| Crystal | Functional | Remark | Work of separation [J/m^2] |
|---|---|---|---|
| hexagonal Mo2GaC (0001)/orthorhombic CrB (010) junction | ML-r2SCAN+rVV10 | this method failed a lab check | 5.75 |
| orthorhombic V2B3 (010)/GaSe (0001) (P6_3/mmc) junction | ML-r2SCAN+rVV10 | this method failed a lab check | 1.31 |
| cubic KMgF3 (100)/monoclinic Ir4Si5 (001) junction | ML-r2SCAN+rVV10 | this method failed a lab check | 0.86 |
| trigonal SnS2 (0001)/rhombohedral MgCN2 (01-12) junction | ML-r2SCAN+rVV10 | this method failed a lab check | 0.28 |
| monoclinic ZrTe3 (001)/B3 AlSb (110) junction | ML-r2SCAN+rVV10 | this method failed a lab check | 0.30 |
| 4H SiC (11-20)/cubic BAs (110) junction | ML-r2SCAN+rVV10 | this method failed a lab check | 2.42 |
| face-centered cubic Au (110)/rhombohedral Ti5Al2C3 (0001) junction | ML-r2SCAN+rVV10 | this method failed a lab check | 4.41 |
| cubic Mg3P2 (100)/rhombohedral Al4C3 (0001) junction | ML-r2SCAN+rVV10 | this method failed a lab check | 0.68 |
| face-centered cubic Al (111)/ReO3-type ScF3 (100) junction | ML-r2SCAN+rVV10 | this method failed a lab check | 0.32 |
| cubic MgAl2O4 (100)/K2NiF4-type Ba2ZrS4 (001) junction | ML-r2SCAN+rVV10 | this method failed a lab check | 1.44 |
| hexagonal MoTe2 (0001)/tetragonal InGaAs2 (100) [zincblende (110)] junction, coincidence cell 2 | ML-r2SCAN+rVV10 | this method failed a lab check | 0.27 |
| R-3c IrF3(10-14) on F-43m InP(100) | ML-r2SCAN+rVV10 | this method failed a lab check | 2.81 |